Estimates from a network trained on simulations for possibly hypothetical materials (not calculations):

We ran an ML model of a learned potential on melt-quenched amorphous Al0.5Si0.39Y0.11O1.695 and found that its density is 2.87 g/cm³.
We ran ML-HSE06 + SOC on the junction between HgxMg1−xS (x = 0.3125) and Al0.1875Ga0.8125As0.8125P0.1875, coherently strained to (001)-oriented GaAs (remark: this method failed a lab check) and found that its hole barrier from the first layer into the second is -1.48 eV.
When an O-site vacancy in trigonal Cu3Sc2AlO6 (No. 164) is calculated with ML-HSE06 (remark: further charges may be stable), the transition level above valence band (0/-1) is 2.82 eV.
When monolayer GaS on a HfN(100) electrode is calculated with ML-r2SCAN+rVV10, the unrelaxed work of separation is 1.91 J/m².
When hexagonal Er24Fe7CoSi24 (No. 187) is calculated with ML-HSE06 (remark: 4f levels left out), the estimated band gap is 0.00 eV.
We ran ML-r2SCAN on Ca2La7In4O4 (P2) and found that its formation energy is -1.80 eV/atom.
When interstitial O in RaTeO4 (Pbcn) is calculated with ML-r2SCAN with HSE06 band edges (remark: further charges may be stable), the transition level above valence band (+1/0) is 1.65 eV.
We ran ML-r2SCAN+rVV10 on melt-quenched amorphous Y0.55Pb0.33Zr0.12O1.395 (remark: a learned potential made the glass) and found that its density is 6.36 g/cm³.
We ran ML-r2SCAN on a-Co22Fe65Hf13 (remark: a learned potential made the glass) and found that its density is 9.31 g/cm³.
When monoclinic C8H12ClN3O3S (No. 4) is calculated with ML-r2SCAN, the electronic permittivity by r2SCAN is 2.80.
We ran an ML model of the study of a defect (r2SCAN, against HSE06's band edges, with one trapped carrier's self-interaction removed) on Na at an interstitial site in calciotantite (CaTa4O11) (remark: further charges may be stable) and found that its defect's formation energy in mid-gap, under the growth that favours it is -0.67 eV.
When orthorhombic TiNiBi(2 1 1) surface (No. 51) is calculated with ML-r2SCAN+rVV10, the work function is 4.22 eV.